Values estimated by a neural network (not calculations).

Task: estimate the ML-r2SCAN meta-GGA result for Ti5Mo4N6 (Cmc2_1, #36).
Answer: Drude plasma energy ħΩ_p 2.85 eV

Task: estimate the ML-r2SCAN meta-GGA result for TiCoRh4Zn2 (P4/mmm, #123).
Answer: Drude plasma energy ħΩ_p 3.13 eV

Task: estimate the ML-r2SCAN meta-GGA result for Fe2RhB2 (P4/mbm, #127).
Answer: Drude plasma energy ħΩ_p 3.93 eV

Task: estimate the ML-r2SCAN meta-GGA result for Nb2Os3P (P6_3/mmc, #194).
Answer: Drude plasma energy ħΩ_p 3.25 eV

Task: estimate the ML-r2SCAN meta-GGA result for Ti2Fe3SnBIr (R-3, #148).
Answer: Drude plasma energy ħΩ_p 1.28 eV

Task: estimate the ML-r2SCAN meta-GGA result for Ti2PtCu (R32, #155).
Answer: Drude plasma energy ħΩ_p 2.67 eV

Task: estimate the ML-r2SCAN meta-GGA result for BaAg3 (P-3c1, #165).
Answer: Drude plasma energy ħΩ_p 3.86 eV

Task: estimate the ML-r2SCAN+rVV10 result for Y4Sb3S (R-3m).
Answer: Drude plasma energy ħΩ_p 3.09 eV

Q: What does ML-r2SCAN+rVV10 give for ordered In0.5Ga0.5CrTe3 (R3, #146)?
A: The Drude plasma energy ħΩ_p is 0.72 eV.

Task: estimate the ML-r2SCAN meta-GGA result for Ba2CoNi4Ge4 (C2/m).
Answer: Drude plasma energy ħΩ_p 2.37 eV

Q: What does ML-r2SCAN meta-GGA give for Y7ThN8 (P4/mmm)?
A: The Drude plasma energy ħΩ_p is 3.66 eV.

Task: estimate the ML-r2SCAN meta-GGA result for Al6Ga2IrRh2 (Pma2, #28).
Answer: Drude plasma energy ħΩ_p 4.12 eV

Task: estimate the ML-r2SCAN meta-GGA result for Ti4Zn4Cu3NiAg6 (Cmmm, #65).
Answer: Drude plasma energy ħΩ_p 3.15 eV

Task: estimate the ML-r2SCAN meta-GGA result for NaZrV7NiSn (Cmcm, #63).
Answer: Drude plasma energy ħΩ_p 2.17 eV

Q: What does ML-r2SCAN+rVV10 give for Ca6Tb2Sb4Pt3Au (P4/mmm, #123)?
A: The Drude plasma energy ħΩ_p is 2.87 eV.

Task: estimate the ML-r2SCAN meta-GGA result for Ca5Nd25Mg9Ti6 (P1).
Answer: Drude plasma energy ħΩ_p 1.07 eV